{"formula": "CaWN3", "sg": "P1", "case": "neutral N vacancy, N-rich", "xc": "ML-r2SCAN", "formation energy E_f [eV]": 0.41}
{"formula": "Y₄Al₃Sn", "sg": "Pmm2", "case": "neutral Sn vacancy defect, Sn-rich chemical potentials", "xc": "ML-r2SCAN", "formation energy E_f [eV]": 3.06}
{"formula": "Zr₅Al₁₃Ge₂", "sg": "P4", "case": "neutral Al vacancy defect, Al-rich chemical potentials", "xc": "ML-r2SCAN", "formation energy E_f [eV]": 1.68}
{"formula": "CuAlCr₄S₈", "sg": "F4̄3m", "case": "neutral Cr vacancy defect, Cr-rich chemical potentials", "xc": "ML-r2SCAN+rVV10", "formation energy E_f [eV]": 4.75}
{"formula": "Nb₂SiSe₄", "sg": "P2₁/c", "case": "neutral Se vacancy defect, Se-rich chemical potentials", "xc": "ML-r2SCAN+rVV10", "formation energy E_f [eV]": 3.26}
{"formula": "CaTc₂", "sg": "Fd3̄m", "case": "neutral Tc vacancy defect, Tc-rich chemical potentials", "xc": "ML-r2SCAN", "formation energy E_f [eV]": 1.42}
{"formula": "EuTiV₂O₈", "sg": "C2", "case": "neutral Ti vacancy defect, Ti-rich chemical potentials", "xc": "ML-r2SCAN", "formation energy E_f [eV]": 7.96}
{"formula": "Hg₄Al₄O₁₃", "sg": "F4̄3m", "case": "neutral O vacancy defect, O-rich chemical potentials", "xc": "ML-r2SCAN", "formation energy E_f [eV]": -0.26}
{"formula": "Ge32SbSe31", "sg": "Pm-3m", "case": "neutral Ge vacancy, Ge-rich", "xc": "ML-r2SCAN", "formation energy E_f [eV]": -0.78}
{"formula": "CaCdZnSb2", "sg": "P3m1", "case": "neutral Ca vacancy, Ca-rich", "xc": "ML-r2SCAN", "formation energy E_f [eV]": 2.80}
{"formula": "CaUCu₄Si₁₀Ru₂", "sg": "Cmc2₁", "case": "neutral U vacancy defect, U-rich chemical potentials", "xc": "ML-r2SCAN", "formation energy E_f [eV]": 3.28}
{"formula": "BaCu4O5", "sg": "C2/m", "case": "neutral O vacancy, O-rich", "xc": "ML-r2SCAN", "formation energy E_f [eV]": 2.16}
{"formula": "UIrGa", "sg": "Pnma", "case": "neutral Ga vacancy defect, Ga-rich chemical potentials", "xc": "ML-r2SCAN", "formation energy E_f [eV]": 2.22}
{"formula": "Sm2InTe", "sg": "Cmcm", "case": "neutral Te vacancy, Te-rich", "xc": "ML-r2SCAN", "formation energy E_f [eV]": 4.38}
{"formula": "TaSn₂PdRuAu", "sg": "Cmcm", "case": "neutral Sn vacancy defect, Sn-rich chemical potentials", "xc": "ML-r2SCAN", "formation energy E_f [eV]": 2.22}
{"formula": "CaAlTaO5", "sg": "P21/c", "case": "neutral Ta vacancy, Ta-rich", "xc": "ML-r2SCAN", "formation energy E_f [eV]": 16.37}
{"formula": "Rb₂ZrMo₃O₁₂", "sg": "C2/c", "case": "neutral Mo vacancy defect, Mo-rich chemical potentials", "xc": "ML-r2SCAN", "formation energy E_f [eV]": 11.19}
{"formula": "Hf8CaAu3", "sg": "P4/mmm", "case": "neutral Ca vacancy, Ca-rich", "xc": "ML-r2SCAN", "formation energy E_f [eV]": 2.43}
{"formula": "FeHfO₂(AsO₄)", "sg": "C2", "case": "neutral O vacancy defect, O-rich chemical potentials", "xc": "ML-HSE06", "formation energy E_f [eV]": 2.42}
{"formula": "ScAl₄Sb₅", "sg": "Imm2", "case": "neutral Sb vacancy defect, Sb-rich chemical potentials", "xc": "ML-r2SCAN+rVV10", "formation energy E_f [eV]": 3.27}
{"formula": "Rb₂AuGaH₆", "sg": "Cm", "case": "neutral Rb vacancy defect, Rb-rich chemical potentials", "xc": "ML-r2SCAN", "formation energy E_f [eV]": 3.29}
{"formula": "Ti7Cd2GaAgTe16", "sg": "Cm", "case": "neutral Cd vacancy, Cd-rich", "xc": "ML-r2SCAN+rVV10", "formation energy E_f [eV]": 0.78}
{"formula": "Nb₃IrB₄", "sg": "P6̄m2", "case": "neutral Ir vacancy defect, Ir-rich chemical potentials", "xc": "ML-r2SCAN", "formation energy E_f [eV]": 1.63}
{"formula": "Ca3Si2O7", "sg": "P21/c", "case": "neutral O vacancy, O-rich", "xc": "ML-r2SCAN", "formation energy E_f [eV]": 5.87}